Values estimated by a neural network (not calculations):

With ML-r2SCAN, we obtain for Sc$_{2}$Fe$_{9}$Sn$_{8}$Rh$_{3}$ (space group I-4m2) a plasma frequency ω$_{p}$ of 2.26 eV.

Calculations on CaGe(PO$_{4}$)$_{2}$ (space group C2/m) with ML-r2SCAN yield an ε$_{∞}$ of 2.87.

With ML-r2SCAN+rVV10 with HSE06 band edges, we obtain for the W$_{5}$Si$_{3}$(110) [I4/mcm]/AgInS$_{2}$(101) [I-42d] contact (remark: this method failed a lab check) a Schottky barrier to the conduction band of 0.16 eV.

Calculations on Y9Zn14Si6Pd8 (space group P4/nmm) with ML-r2SCAN yield a predicted energy gap of 0.00 eV.